Estimates for ideal, clean interfaces

ML-estimated r²SCAN+rVV10 gives the TiSe2 (0001) (P-3m1)/TaAs (001) (I41md) interface an ideal work of separation of 2 J m-2. ML-estimated r²SCAN+rVV10 gives the TiAlN2 (110) (P4/mmm) [rock salt (100)]/CuTe (001) (Pmmn) interface an ideal work of separation of 0.69 J m-2. ML-estimated r²SCAN+rVV10 predicts that the RuO2 (100) (P42/mnm)/NaI (100) (Fm-3m) interface (remark: this method failed a lab check: work of separation) has an ideal work of separation of 0.61 J m-2. ML-estimated r²SCAN+rVV10 gives the BaBr2 (100) (Pnma)/OsAl2 (001) (I4/mmm) interface an ideal work of separation of 0.47 J m-2. ML-estimated r²SCAN+rVV10 predicts that W(110) on Ta-ended Ta2N(10−11) (ε-Fe2N structure) (remark: this method has passed no lab check, and failed one on pairs that react) has an ideal work of separation of 5.07 J m-2. ML-estimated r²SCAN+rVV10 gives the Nb2O5 (100) (C2/c)/ZnPdF6 (0001) (R-3) interface an ideal work of separation of 0.44 J m-2. ML-estimated r²SCAN+rVV10 gives the Ta (110) (Im-3m)/InTe (100) (Fm-3m) interface an ideal work of separation of 2.43 J m-2. ML-estimated r²SCAN+rVV10 predicts that the PtAl (110) (P213)/LaCu2 (10-11) (P6/mmm) interface has an ideal work of separation of 2.93 J m-2.